Source of all values: a machine-learned model estimating the named method's output, not calculations or measurements. Some random noise has been added.

Property: segregation energy (final minus initial energy as the dopant leaves the semiconductor interior for the best interface site); system: the ScAl3 (Cu3Au type)/SiGe(001) interface with one Se atom in place of a host Si atom (remark: an idealized interface); estimated r2SCAN value: -2.59 eV.
With exchange and correlation described by estimated r2SCAN, the bulk-to-interface segregation energy for an interface between Sn (white tin) and Si(110) containing an extra N atom between lattice sites (remark: an idealized interface) is -0.97 eV.
Turning to an extra Cl atom between lattice sites at the interface between Os and Si(111) (remark: an idealized interface), the estimated r2SCAN interfacial dopant segregation energy amounts to about -2.7 eV.
Entry for a substitutional Se atom located at the SiGe(110)/Pt2Si boundary (remark: an idealized interface): estimated r2SCAN segregation energy = -1.67 eV.
The solute segregation energy (energy with the dopant at its preferred interface site less that with it in the semiconductor) for the Cu/Si(110) interface with an interstitial Au atom (remark: an idealized interface), according to estimated r2SCAN, is -1.87 eV.
Estimated r2SCAN segregation energy for the F_i defect at the interface that Ge(110) forms with C49-TiSi2 (remark: an idealized interface): -1.5 eV.
Entry for an extra Mo atom between lattice sites at the Nb3In/Si(111) interface (remark: an idealized interface): estimated r2SCAN dopant segregation energy = -2.90 eV.
The interface segregation energy (lowest-energy interface site minus semiconductor bulk site) for interstitial C sitting between the Zr5Ge3 film and the Si(111) surface (remark: an idealized interface), according to estimated r2SCAN, is -2.56 eV.
Density functional theory with estimated r2SCAN puts the dopant segregation energy for an extra H atom between lattice sites at the interface of Ge(110) with an overlayer of Sr5Ge3 (remark: an idealized interface) at -1.0 eV.
Applied to an interface between Cr3Si and Si(110) containing the Ti_i defect (remark: an idealized interface), estimated r2SCAN gives the solute segregation energy (energy with the dopant at its preferred interface site less that with it in the semiconductor) as -2.7 eV.
Method: estimated r2SCAN; property: segregation energy (dopant energy at the best interface site minus that inside the semiconductor); structure: the W (bcc)/SiGe(110) heterointerface hosting the In-on-Si substitution (remark: an idealized interface); value: -0.5 eV.
With the estimated r2SCAN functional, the segregation energy (best interface site versus semiconductor bulk, negative values favour pile-up) for a single C interstitial at the interface that Si(110) forms with CoSi (FeSi type) (remark: an idealized interface) works out to -1.81 eV.
We report the estimated r2SCAN energy of segregation (dopant at the optimal interface site minus dopant in the semiconductor) for the Mg/Si(111) interface with P substituting for Si (remark: an idealized interface) as -0.6 eV.
